# A fitted model's guesses for materials that may not exist (not calculations)

We ran ML-r2SCAN on oxygen in iridium at 750 K and found that its free energy of segregation to grain boundaries is -1.36 eV. When yttrium in platinum at 750 K is calculated with ML-r2SCAN, the free energy of segregation to grain boundaries is -0.69 eV. When zirconium in rhodium at 650 K is calculated with ML-r2SCAN, the free energy of segregation to grain boundaries is -0.55 eV. We ran ML-r2SCAN on manganese in aluminum at 550 K and found that its free energy of segregation to grain boundaries is -0.10 eV.